Estimates, from a fitted model

# ML-estimated energy gap [electron-volts]
Tl$_{2}$GeS$_{3}$ = 2.1
SrGa$_{1.5}$Al$_{0.5}$O$_{4}$ = 5.2
Eu3P0.2As1.8S8 [R-3c] = 1.7
AgInBr$_{4}$ = 3.3
Li3LaSb2 = 0.57
Sn$_{0.03}$Ge$_{0.97}$Te = 0.64
Cs$_{2}$Sn$_{2}$(BrF)$_{3}$ [#221] = 2.8
Ti$_{0.03}$P$_{3}$Ru$_{0.97}$ = 0.73
Mg$_{2}$Ge$_{0.5}$Si$_{0.5}$ = 0.75
Sn$_{2}$WCl$_{6}$ = 3.1
Y$_{7}$O$_{5}$F$_{11}$ = 7.8
CsTaSnSe$_{5}$ = 1.3
K$_{2}$Hg$_{3}$Te$_{4}$ = 1.5
K$_{4}$CoGe = 0.9
InAlSe3 = 2.3
LiCoAs0.3P0.7O4 = 4.0